Surrogate-model predictions

{"compound": "Fm-3m Pt(100) on Fd-3m MgAl2O4(100)", "method": "ML-r²SCAN+rVV10", "remark": "this method failed a lab check: work of separation", "work of separation [J/m2]": 1.72}
{"compound": "monoclinic tantalum ditelluride (201̄) deposited on trigonal tantalum hemicarbide (011̄1)", "method": "ML-r²SCAN+rVV10", "work of separation [J/m2]": 1.38}
{"compound": "tetragonal iron platinum (100) deposited on C40 tantalum digermanide (101̄1)", "method": "ML-r²SCAN+rVV10", "work of separation [J/m2]": 3.78}
{"compound": "P213 PdGa(110) on Pm-3m ZrIr3(111)", "method": "ML-r²SCAN+rVV10", "work of separation [J/m2]": 3.51}